{"formula": "CoCeO3", "sg": "No. 63", "xc": "ML-r2SCAN+U", "remark": "without LO-TO splitting", "highest-frequency Γ mode without LO–TO splitting [cm⁻¹]": 616}